Estimated by a model fitted to DFT

{"formula": "Pt (111) in contact with Zr-terminated ZrB₂ (0001)", "xc": "surrogate r²SCAN+rVV10", "remark": "this method has passed no lab check, and failed one on pairs that react", "reversible work per unit area to separate the interface into two free surfaces [J m-2]": 6.05}
{"formula": "Hf(0001) on Ta3N5(110) (pseudobrookite structure)", "xc": "surrogate r²SCAN+rVV10", "remark": "this method failed its lab check", "reversible work per unit area to separate the interface into two free surfaces [J m-2]": 3.23}
{"formula": "WN (0001) deposited on Cu₆Sn₅ (001)", "xc": "surrogate r²SCAN+rVV10", "work per unit area to separate the interface into two free surfaces [J m-2]": 3.75}
{"formula": "LuRh₂ (110) deposited on PtIn₂ (110)", "xc": "surrogate r²SCAN+rVV10", "work per unit area to separate the interface into two free surfaces [J m-2]": 2.84}
{"formula": "TaTe₄ (110) deposited on LaSb (100)", "xc": "surrogate r²SCAN+rVV10", "work per unit area to separate the interface into two free surfaces [J m-2]": 0.54}
{"formula": "cubic ZrO₂ (110) deposited on IrF₃ (101̄4)", "xc": "surrogate r²SCAN+rVV10", "work per unit area to separate the interface into two free surfaces [J m-2]": 3.3}
{"formula": "Ti₃AlC (100) deposited on LuS (100)", "xc": "surrogate r²SCAN+rVV10", "work per unit area to separate the interface into two free surfaces [J m-2]": 1.99}
{"formula": "Pmmn Cu3Al(021) on C2/m NbAs2(10-1)", "xc": "surrogate r²SCAN+rVV10", "work per unit area to separate the interface into two free surfaces [J m-2]": 2.01}
{"formula": "ZrGe₂ (001) deposited on KMgF₃ (100)", "xc": "surrogate r²SCAN+rVV10", "remark": "this method failed a lab check: work of separation", "work per unit area to separate the interface into two free surfaces [J m-2]": 0.63}
{"formula": "Pm-3m YPt3(100) on Fd-3m Ge(110)", "xc": "surrogate r²SCAN+rVV10", "remark": "this method failed a lab check: work of separation", "work per unit area to separate the interface into two free surfaces [J m-2]": 3.83}
{"formula": "CaCN₂ (011̄2) deposited on GaP (100)", "xc": "surrogate r²SCAN+rVV10", "work per unit area to separate the interface into two free surfaces [J m-2]": 0.77}
{"formula": "PtCoO₂ (0001) deposited on Fe₃Al (100)", "xc": "surrogate r²SCAN+rVV10", "work per unit area to separate the interface into two free surfaces [J m-2]": 5.91}
{"formula": "GaAsO₄ (011̄2) deposited on BeF₂ (101̄0)", "xc": "surrogate r²SCAN+rVV10", "work per unit area to separate the interface into two free surfaces [J m-2]": 1.58}
{"formula": "Cmcm InPO4(112) on P42/mnm SnO2(100)", "xc": "surrogate r²SCAN+rVV10", "work per unit area to separate the interface into two free surfaces [J m-2]": 0.64}
{"formula": "NdSe (100) deposited on CaWO₄ (001)", "xc": "surrogate r²SCAN+rVV10", "remark": "this method failed a lab check: work of separation", "work per unit area to separate the interface into two free surfaces [J m-2]": 0.84}
{"formula": "Ni₃Sn₄ (201̄) deposited on TaMoN (001)", "xc": "surrogate r²SCAN+rVV10", "work per unit area to separate the interface into two free surfaces [J m-2]": 1.52}